Note: every value here is a machine-learned estimate of the named method's result; none was calculated or measured. Some random noise has been added.

The predicted pairing energy (positive if bound) for neutral defects for a nearest-neighbor Ag_{i}–Co_{i} pair in zinc-blende Si0.5Ge0.5 (F-43m, No. 216, ordered alloy phase), using ML-HSE06, is 0.81 eV.
What does ML-r2SCAN give for the best-site segregation energy (interface minus semiconductor interior) of magnesium substituting for Si at the plane of contact between Nb6C5 and silicon(111) (remark: an idealized interface)? about -3.5 eV.
The segregation energy (final minus initial energy as the dopant leaves the semiconductor interior for the best interface site) that ML-r2SCAN assigns to fluorine at an interstitial site at the interface that SiGe(110) forms with sodium (remark: an idealized interface) is about -3.46 eV.
Estimated dopant segregation energy for the sodium interstitial at the plane of contact between Hf3Si2 (U3Si2 type) and silicon(001) (remark: an idealized interface) (ML-r2SCAN): about -1.19 eV.
The relaxed separation work (lower of the values for leaving the impurity on the film or on the substrate) that ML-r2SCAN assigns to thallium(0001)/sodium oxide (111) (antifluorite type) with 12.1 atoms of carbon per square nanometre between film and substrate (remark: not checked against measurements) is about 0.23 J/m^2.
For a system consisting of the Ge_{Sc}-Au_{i} associate in cubic scandium oxide, the ML-HSE06 E_b (positive means attraction) for neutral pair from neutral constituents is 3.2 eV.
Turning to a complex of copper in an interstitial position and niobium in an interstitial position (Cu_{i}–Nb_{i}) in α-quartz GeO2, the ML-HSE06 E_bind for neutral defects (positive means attraction) amounts to 1.0 eV.
The predicted association energy for neutral pair from neutral constituents (energy cost of separating the pair) for Cu on Ge's site next to interstitial H in zinc-blende SiGe (F-43m, an ordered alloy), using ML-HSE06, is 1.8 eV.
For the relaxed interfacial work of separation of the titanium nitride (001)/Mo-ended dimolybdenum boride (001) (CuAl2 type) stack with 9.8 atoms of sulfur per square nanometre between the layers (remark: this method has passed no lab check, and failed one on pairs that react), ML-r²SCAN+rVV10 yields 1.59 J/m^2.
System: a single chlorine interstitial at the interface between scandium phosphide (relaxed from COD 2310238) and silicon(001) (remark: an idealized interface); functional: ML-r2SCAN; dopant segregation energy: about -4.3 eV.
